Estimates, from a fitted model

For each compound: ML-estimated forbidden gap [eV]; ML-estimated formation enthalpy [eV/at.]; ML-estimated atomic volume Ω [Å^3]
PdAlCl4, 2.59 -1.4 25.7
Cu2Zn0.85Cd0.15GeS4, 2.14 -0.57 18.96
BP66, 1.27 0.00 21.5
TbVO0.8S3.2 [I4_1/amd, tetragonal], 1.62 -1.8 20.4
Zn0.93Hg0.07Se, 2.16 -0.8 23.0
K2NbCo2S4, 0.85 -1.0 21.8
Na0.7Ag0.3In5S8, 2.07 -0.77 22.8
InBi2IO4, 2.02 -1.4 17.87
KHoBr4, 5.07 -2.1 34.4
Ti0.3Mn0.7S, 1.20 -1.2 16.98
Li0.04Cd0.96Te [P6_3/mmc, hexagonal], 1.53 -0.51 32.9
H6Pd0.97C4S6O0.03, 2.20 0.03 15.11
Cs2VNaS4, 2.20 -1.3 31.7
Al2PbGeSe6, 2.03 -0.71 25.8
Tl1.8Ag0.2ZnSnS4, 2.06 -0.57 25.4
Ba2InSbO5, 3.11 -2.3 17.38
Sr0.995La0.005O, 5.77 -3.1 17.05
CsIn(SeO3)2, 4.59 -1.4 17.23
Ba2Sb0.3Ta0.7ScO6, 4.32 -3.4 13.94
Sr2.76Ca0.24TaCoO7, 2.22 -2.9 13.04
GaAgGe3Te8, 0.65 -0.19 30.5
Cs3Sb2As3Cl18, 3.28 -1.2 30.8
BaSi2Ag2SnS8, 2.56 -0.9 23.2
CsAgZrSe3, 1.13 -1.2 27.9
Sn0.74Co0.26O2 [P4_2/mnm, tetragonal], 2.42 -1.7 11.20
PRu0.75Pd0.25S, 1.14 -0.68 15.39
Cs2Sn0.97Ga0.01I5.99, 1.26 -1.1 44.3
NiAlBO3F2, 4.60 -2.8 9.51
Se3SiTl2, 1.74 -0.49 28.7
Mg2Si0.79Sn0.05Ge0.15P0.01, 0.75 -0.25 21.6
Ag2GeS2Se, 1.72 -0.28 23.0
Sr(GaSe2)2, 2.93 -1.2 26.8